Machine-learning estimates, not calculations

Task: estimate the ML-estimated r2SCAN+rVV10 result for P4/mmm MnPt(001) with a R-3m Y2C(10-14) overlayer.
Answer: ideal work of separation (W_sep) 2.88 J/m2

Q: What does ML-estimated r2SCAN+rVV10 give for I-42d AgGaS2(110) with a R-3c NaNO3(10-14) overlayer?
A: The ideal work of separation (W_sep) is 0.4 J/m2.

Q: What does ML-estimated r2SCAN+rVV10 give for P-3m1 MgI2(0001) with a Pnnm FeAs2(010) overlayer?
A: The ideal work of separation (W_sep) is 0.19 J/m2.

Q: What does ML-estimated r2SCAN+rVV10 give for P-6m2 NbN(10-10) with a Pm-3m TmMg(110) overlayer?
A: The ideal work of separation (W_sep) is 3.26 J/m2.

Q: What does ML-estimated r2SCAN+rVV10 give for R-3 La4Ti3O12(0001) with a P6_3/mmc WS2(0001) overlayer?
A: The ideal work of separation (W_sep) is 0.5 J/m2.

Task: estimate the ML-estimated r2SCAN+rVV10 result for the Pd(001)–PbO(001) interface (remark: this method failed a lab check: a work of adhesion's change between two substrates).
Answer: separation work 1.36 J/m2

Task: estimate the ML-estimated r2SCAN+rVV10 result for Fm-3m PbS(100) with a R-3m KYS2(10-14) overlayer.
Answer: ideal work of separation (W_sep) 0.91 J/m2

Q: What does ML-estimated r2SCAN+rVV10 give for Im-3m Ra(100) with a Fm-3m ZrN(100) overlayer?
A: The ideal work of separation (W_sep) is 0.61 J/m2.

Q: What does ML-estimated r2SCAN+rVV10 give for P-31m BaSb2O6(11-20) on Pnnm FeSe2(001)?
A: The ideal work of separation (W_sep) is 1.32 J/m2.

Task: estimate the ML-estimated r2SCAN+rVV10 result for Ca(111) on ZrSiO4(100) (zircon structure) (remark: this method failed a lab check: a work of adhesion's change between two substrates).
Answer: separation work 1.47 J/m2

Q: What does ML-estimated r2SCAN+rVV10 give for the Y(0001)–LaGaO3(010) interface (remark: this method failed a lab check: a work of adhesion's change between two substrates)?
A: The separation work is 3.86 J/m2.

Task: estimate the ML-estimated r2SCAN+rVV10 result for R3m InSe(0001) with a Pm-3m NdZn(100) overlayer (remark: this method failed a lab check: work of separation).
Answer: ideal work of separation (W_sep) 1.75 J/m2

Task: estimate the ML-estimated r2SCAN+rVV10 result for C2/m Nb6C5(11-1) on Im-3m Mo(100).
Answer: ideal work of separation (W_sep) 4.25 J/m2

Task: estimate the ML-estimated r2SCAN+rVV10 result for Pnma NiGe(101) with a P2_1/m ZrTe3(001) overlayer.
Answer: ideal work of separation (W_sep) 1.24 J/m2

Task: estimate the ML-estimated r2SCAN+rVV10 result for P4/mbm YB4(001) with a Fm-3m LaSe(100) overlayer.
Answer: ideal work of separation (W_sep) 2.44 J/m2

Q: What does ML-estimated r2SCAN+rVV10 give for P3_121 IrGe4(10-11) with a Pbcn FeAl3Si2(001) overlayer?
A: The ideal work of separation (W_sep) is 2.64 J/m2.

Task: estimate the ML-estimated r2SCAN+rVV10 result for Im-3m Nb(100) with a P4/mbm V3B2(100) overlayer.
Answer: ideal work of separation (W_sep) 5.02 J/m2

Q: What does ML-estimated r2SCAN+rVV10 give for P21/m HfTe3(001) on Pnnm FeP2(101) (remark: this method failed a lab check: work of separation)?
A: The ideal work of separation (W_sep) is 0.89 J/m2.

Q: What does ML-estimated r2SCAN+rVV10 give for Fm-3m CdF2(111) with a Pm-3m NbIr3(100) overlayer (remark: this method failed a lab check: work of separation)?
A: The ideal work of separation (W_sep) is 1.68 J/m2.

Task: estimate the ML-estimated r2SCAN+rVV10 result for Fm-3m HfN(100) on Pnma TiSi(001).
Answer: ideal work of separation (W_sep) 2.46 J/m2

Q: What does ML-estimated r2SCAN+rVV10 give for Cmcm YGe(111) with a Pm-3m AuZn(100) overlayer?
A: The ideal work of separation (W_sep) is 2.1 J/m2.

Q: What does ML-estimated r2SCAN+rVV10 give for P4_2/mnm CoF2(100) with a P-43m Cu3NbSe4(110) overlayer?
A: The ideal work of separation (W_sep) is 0.59 J/m2.

Task: estimate the ML-estimated r2SCAN+rVV10 result for I4/mcm Zr2Si(001) on C2/m TaAs2(20-1).
Answer: ideal work of separation (W_sep) 3.62 J/m2

Q: What does ML-estimated r2SCAN+rVV10 give for C2/m Sc2Si2O7(110) with a P6_3/mmc Hf(0001) overlayer (remark: this method failed a lab check: work of separation)?
A: The ideal work of separation (W_sep) is 1.74 J/m2.